{"formula": "AlCo5Si3B", "sg": "No. 127", "xc": "ML-r2SCAN", "electrical resistivity at 300 K [μΩ cm]": 20}
{"formula": "Ba6TiO9", "sg": "No. 121", "xc": "ML-r2SCAN", "estimated energy gap [eV]": 2.0}
{"formula": "amorphous silicon-nitrogen-hydrogen (23 at.% Si, 25 at.% N and 52 at.% H, 1.727 g/cc)", "xc": "ML-r²SCAN+rVV10", "remark": "a learned potential made the glass", "Young modulus [GPa]": 42}
{"formula": "TaN(10-10) (P-6m2) on AgGaTe2(110) (I-42d)", "xc": "ML-r²SCAN+rVV10 with HSE06 band edges", "remark": "this method failed a lab check", "barrier height ΦBn [eV]": 0.7}
{"formula": "Na2ZnGeSe4(100) surface", "sg": "No. 82", "xc": "ML-r2SCAN", "ionization potential (IP) [eV]": 6.0}
{"formula": "junction between K0.5Ag0.5NbO3 and NaSbO3, (001) orientation, at the in-plane lattice constant of KNbO3", "xc": "an ML model of a dielectric-dependent hybrid + SOC", "remark": "this method failed a lab check", "valence band step from NaSbO3 to K0.5Ag0.5NbO3 [eV]": 0.9}
{"formula": "Pd", "sg": "No. 225", "case": "single arsenic impurity atom", "xc": "ML-r2SCAN", "solution energy referenced to the solute's elemental chemical potential [eV]": -1.0}
{"formula": "Mg4Be8Zn4OTe15", "sg": "No. 1", "xc": "ML-HSEsol", "formation energy [eV atom⁻¹]": -0.7}
{"formula": "Sr3Li4Zn6Pd4Au6(101) surface", "sg": "No. 119", "xc": "ML-r2SCAN", "vacuum work function [eV]": 3.4}
{"formula": "CaIn2Ga4", "sg": "No. 63", "xc": "ML-r2SCAN", "K0 [GPa]": 54}
{"formula": "ordered SrSiSb1.5P0.5(11-1) surface", "sg": "No. 5", "xc": "ML-r2SCAN", "ionization potential (IP) [eV]": 4.3}
{"formula": "RbGeRhF6", "sg": "P312", "xc": "ML-r²SCAN+rVV10", "effective mass of holes [m_0]": 31}
{"formula": "Cs2RbAg", "sg": "P-1", "case": "(010) surface", "xc": "an ML model of the study of adsorption in HSE06 (starting from r²SCAN's structures)", "HSE06 adsorption energy of H [eV]": -0.1}
{"formula": "Sr2ScPd4In3", "sg": "No. 115", "xc": "ML-r2SCAN", "shear modulus of elasticity [GPa]": 16}
{"formula": "SrLaAsSe", "sg": "No. 160", "case": "point defect C_{As}, under the most favorable growth conditions for the defect", "xc": "ML-r²SCAN+rVV10 with HSE06 band edges", "remark": "further charges may be stable", "defect formation energy at mid-gap [eV]": 1.7}
{"formula": "Fr2PuV7Cl4O15", "sg": "C2/m", "xc": "ML-HSE06", "ε∞": 3.8}
{"formula": "amorphous Ga49B48Al3 oxide", "xc": "ML-r²SCAN+rVV10", "remark": "a learned potential made the glass", "Young modulus [GPa]": 75}
{"formula": "PtSb(10-11) (P63/mmc)/KLaO2(10-14) (R-3m)", "xc": "ML-r²SCAN+rVV10", "remark": "this method failed a lab check", "work of separation [J/m^2]": 1.1}
{"formula": "Ga(010) deposited on LiF(001)", "xc": "ML-r²SCAN+rVV10", "remark": "this method failed a lab check", "work of separation [J/m^2]": 0.2}
{"formula": "Ba3AlO3NH2", "sg": "Fmm2", "xc": "ML-r²SCAN and r²SCAN+rVV10", "ε∞": 3.8}
{"formula": "MnSnPb(001) surface", "sg": "No. 129", "xc": "ML-PBEsol", "vacuum work function [eV]": 4.2}
{"formula": "YMg3Pd12", "sg": "No. 123", "xc": "ML-r²SCAN+D4", "shear modulus of elasticity [GPa]": 45}
{"formula": "ZrGe2", "sg": "No. 191", "case": "Ge–Zr antisite pair, charge: 0", "xc": "ML-r2SCAN", "energy required to interchange two atoms on nearby lattice sites [eV]": 3.3}
{"formula": "PdZnF4", "sg": "No. 15", "xc": "ML-r2SCAN", "estimated energy gap [eV]": 1.6}
{"formula": "Mg4Ta2O9", "sg": "No. 12", "case": "evaluated at temperature T = 300 K", "xc": "ML-r2SCAN", "kL (no isotope scattering) [W m⁻¹ K⁻¹]": 8}
{"formula": "InP/AlAs0.5625P0.4375 on In0.3125Al0.6875As(001)", "xc": "ML-HSE06 + SOC", "remark": "this method failed a lab check", "valence band step from AlAs0.5625P0.4375 to InP [eV]": 0.1}
{"formula": "junction between β-Al0.75In0.5Ga0.75O3 and β-Al1.5In0.5O3, (−201) orientation, at the in-plane lattice constant of β-Ga2O3", "xc": "an ML model of a dielectric-dependent hybrid + SOC", "remark": "this method failed a lab check", "conduction band step from β-Al0.75In0.5Ga0.75O3 to β-Al1.5In0.5O3 [eV]": 0.8}
{"formula": "GeSiS3", "sg": "No. 14", "case": "point defect Al_{Ge}, under the most favorable growth conditions for the defect", "xc": "ML-r²SCAN+rVV10 with HSE06 band edges", "remark": "further charges may be stable", "defect formation energy at mid-gap [eV]": 1.6}
{"formula": "PtTiS4", "sg": "No. 164", "case": "carriers: electrons", "xc": "ML-HSE06 with spin-orbit coupling where it matters, over all directions", "me* [m_0]": 0.8}
{"formula": "C22H24N2O6S", "sg": "P1", "case": "(011) surface, from the bulk band edges", "xc": "ML-r2SCAN", "ionization potential (IP) [eV]": 5.6}
{"formula": "Ba4Pd2CuZn(20-23) surface", "sg": "No. 187", "xc": "ML-r2SCAN", "γ_surf [J/m^2]": 0.4}
{"formula": "amorphous Si37Y35Cu28 oxynitride with 20% N", "xc": "ML-r²SCAN+rVV10", "remark": "a learned potential made the glass", "mass density [g/cm³]": 4.3}